Estimates, from a fitted model

# ML-estimated lattice parameter c [nm]; ML-estimated melting point T_m [K]; ML-estimated volume per atom V₀ [Å³]
Zn3Fe2IrO9 (P-3m1): 1.014 1400 10.64
ZnTe0.99Se0.01 (P4/nmm): 0.759 1500 28.1
KAlSbF6 (P6322): 0.804 810 14.99
Si0.92Sn0.08 (I4/mmm): 1.178 1200 20.7
SrCu2B2 (I4/mmm): 0.984 1400 15.20
LuPt3B (P4/nmm): 0.615 1900 14.99
SeTeAs (I4/mmm): 1.192 670 26.8
Nb2V2CoIr5 (P4/mbm): 0.513 1900 14.30